Surrogate-model predictions

Within surrogate r2SCAN+rVV10, the HfSi2(111) (C49 structure)/Cu(001) interface (remark: this method has passed no lab check, and failed one on pairs that react) is found to have a work of separation of 3.1 J/m².

tetragonal Zr2Ni(211)/tetragonal Ti5Te4(110) was studied in surrogate r2SCAN+rVV10, where its work of separation equals 1.9 J/m².

I4/mmm Ba3In2O6(001) on Fm-3m NiO(100) was studied in surrogate r2SCAN+rVV10, where its work of separation equals 1.2 J/m².

cubic HoRh(111)/orthorhombic Mg2PN3(100) was studied in surrogate r2SCAN+rVV10 (remark: this method failed a lab check: work of separation), where its work of separation equals 2 J/m².

P4/nmm InBi(001) on Pnma Ir2Si(100) was studied in surrogate r2SCAN+rVV10, where its work of separation equals 2.5 J/m².

Within surrogate r2SCAN+rVV10, the PbWO4(101) (scheelite structure)/Pd(001) interface (remark: this method failed a lab check: a work of adhesion's change between two substrates) is found to have a work of separation of 0.9 J/m².

orthorhombic Sr2SnS4(100)/cubic LiI(110) was studied in surrogate r2SCAN+rVV10, where its work of separation equals 0.7 J/m².

I41/amd Sn(110) on Pnnm PtGe2(010) was studied in surrogate r2SCAN+rVV10, where its work of separation equals 1.6 J/m².

Within surrogate r2SCAN+rVV10, Pm-3m YPt3(110) on Pm-3m YAg(110) is found to have a work of separation of 4.2 J/m².

monoclinic MoO2(100)/tetragonal NbPd3(112) was studied in surrogate r2SCAN+rVV10, where its work of separation equals 2.5 J/m².

tetragonal HfO2(001)/tetragonal Sr4P2O(001) was studied in surrogate r2SCAN+rVV10, where its work of separation equals 1.3 J/m².

cubic TmTl(110)/tetragonal Zr3Ge(100) was studied in surrogate r2SCAN+rVV10, where its work of separation equals 2.5 J/m².

cubic CuAu3(100)/tetragonal Mo2N(101) was studied in surrogate r2SCAN+rVV10, where its work of separation equals 4 J/m².

cubic ScPd3(110)/cubic Li(100) was studied in surrogate r2SCAN+rVV10, where its work of separation equals 2.8 J/m².

Li(110) on YAlO3(010) (orthorhombic perovskite structure) was studied in surrogate r2SCAN+rVV10 (remark: this method failed a lab check: a work of adhesion's change between two substrates), where its work of separation equals 3 J/m².

hexagonal Zr3Al3C5(0001)/monoclinic ScAl3N4(010) [wurtzite (11-20)] was studied in surrogate r2SCAN+rVV10 (remark: this method failed a lab check: work of separation), where its work of separation equals 2.3 J/m².

tetragonal Ta2Si(112)/tetragonal NbRu(101) was studied in surrogate r2SCAN+rVV10, where its work of separation equals 4.5 J/m².

Within surrogate r2SCAN+rVV10, orthorhombic AuSn4(110)/orthorhombic TlI(001) (remark: this method failed a lab check: work of separation) is found to have a work of separation of 0.4 J/m².

orthorhombic SrY2O4(001)/orthorhombic Sr2Ta2O7(010) was studied in surrogate r2SCAN+rVV10, where its work of separation equals 0.9 J/m².

Within surrogate r2SCAN+rVV10, orthorhombic MgSiN2(010)/cubic Rb2TeCl6(100) is found to have a work of separation of 0.3 J/m².

Within surrogate r2SCAN+rVV10, cubic ScRh3(111)/cubic MgAg(100) is found to have a work of separation of 2.8 J/m².

Within surrogate r2SCAN+rVV10, Pnma Pt3Ge2(001) on P42/nmc ZrO2(101) (remark: this method failed a lab check: work of separation) is found to have a work of separation of 0.6 J/m².

cubic YNiBi(110)/cubic Ca3PN(110) was studied in surrogate r2SCAN+rVV10, where its work of separation equals 1.3 J/m².

Within surrogate r2SCAN+rVV10, Fm-3m KI(110) on Fm-3m KCl(110) is found to have a work of separation of 0.2 J/m².